Estimated by a model fitted to DFT

crystal  space group  case  method  result
cubic InP  F-43m  nearest-neighbor pair of Hf in place of one In atom and Ga at a P site  ML-HSE06  binding energy (positive if they attract) (Fermi level at the conduction band's bottom) 0.83 eV
polar orthorhombic HfO2  Pca21  Be at a Hf site paired with Si in place of one Hf atom  ML-predicted HSE06  fixed-charge binding energy (q = +2) 0.98 eV
sapphire (Al2O3)  -  Se at a site normally held by O paired with one Sc atom in place of a host Al atom at nearest-neighbour distance  ML-predicted HSE06  binding energy for E_F pinned at mid-gap 0.16 eV
silicon  -  interstitial K paired with a Si_i interstitial  ML-predicted HSE06  binding energy for all-neutral constituents 1.1 eV
HfZrO4  Pc  C_i defect in the first coordination shell of the Na interstitial, an ordered alloy  ML-estimated HSE06  energy released by the reaction C_i(-2) + Na_i(0) → C_i–Na_i(-2) 0.6 eV
2H-WSe2  P63/mmc  zirconium substituting for tungsten beside a P_Se substitution  surrogate HSE06  energy gain upon P_Se(-1) + Zr_W(-1) → P_Se–Zr_W(-2) -0.39 eV
h-BN  P63/mmc  Br at a site normally held by N directly beside substitutional Al on the B site  ML-HSE06  binding energy in the neutral charge state 1.68 eV
4H-SiC  P63mc  O_C substitutional defect as a nearest neighbour of an interstitial Ni atom  estimated HSE06  binding energy for E_F pinned at the conduction band's bottom 1.39 eV
zinc-blende GaAs  F-43m  one F atom in place of a host As atom in the first coordination shell of a vacancy left by a missing As atom  surrogate HSE06  pair binding energy (F_As(+1) + v_As(-1) → F_As–v_As(0)) 1.16 eV
CuAu-I ordered InGaAs2  P-4m2  nearest-neighbour configuration of one Mg atom in place of a host In atom and one Ta atom in place of a host In atom, an ordered alloy  ML-estimated HSE06  fixed-charge binding energy (q = +1) 0.47 eV
SiGe, ordered as zinc blende (the real alloy is random)  -  extra, interstitial Ni atom beside a missing Si atom  surrogate HSE06  binding energy of the complex formed via v_Si(-1) + Ni_i(0) → v_Si–Ni_i(-1) 1.16 eV
orthorhombic Si2N2O  -  P on Si's site next to interstitial C  ML-predicted HSE06  energy lowering upon pairing, P_Si(+1) + C_i(0) → P_Si–C_i(+1) 0.56 eV
β-Ga2O3  -  C_O-La_Ga complex  estimated HSE06  binding energy (positive if they attract) (Fermi level at mid-gap) -0.02 eV
rutile TiO2  -  C_O-Sc_Ti complex  estimated HSE06  reaction energy gain for C_O(+6) + Sc_Ti(-1) → C_O–Sc_Ti(+5) 0.57 eV
wurtzite GaN  -  1NN complex of one B atom in place of a host Ga atom with Si occupying one N site  estimated HSE06  complex binding energy, B_Ga(0) + Si_N(+3) → B_Ga–Si_N(+3) 2.49 eV
alpha-quartz SiO₂  -  magnesium atom occupying a silicon lattice site neighboring interstitial vanadium  ML-predicted HSE06 hybrid DFT  association energy for neutral defects (energy cost of separating the pair) 7.41 eV
2H-MoS2  P63/mmc  complex of Ca at a Mo site and a missing Mo atom  ML-estimated HSE06  binding energy when E_F lies at mid-gap 1.49 eV
A-La2O3  -  P_La-Ni_i complex  ML-HSE06  binding energy (positive if they attract) (P_La(-3) + Ni_i(-1) → P_La–Ni_i(-4)) 1.56 eV
cubic BAs  F-43m  V_As-Na_i complex  ML-predicted HSE06  charge-neutral pair binding energy 2.43 eV
bixbyite In2O3  -  Be_In-N_O pair  estimated HSE06  binding energy (positive if they attract) (Be_In(-1) + N_O(0) → Be_In–N_O(-1)) 0.27 eV
wurtzite ZnO  -  P_O substitution paired with an extra, interstitial hydrogen atom  ML-HSE06  pair binding energy at total charge +4 -0.76 eV
C  Fd-3m  complex of the Cu_i defect and the Sb_C substitutional defect at nearest-neighbour separation  ML-predicted HSE06  neutral-state association energy 2.51 eV
monoclinic ZrO2  P21/c  F on O's site next to Zn on Zr's site  surrogate HSE06  binding energy of the +1 complex 0.45 eV